crystal, method, remark, result
amorphous Ga27As4Te62Se7, ML-r2SCAN+D3, a learned potential made the glass, energy of formation (E_form) -0.2 eV atom⁻¹
chalcopyrite MgGeAs2(110)/tetragonal CdSiAs2(110) interface, ML-r2SCAN+rVV10, this method failed a lab check, interface separation energy 1.4 J m-2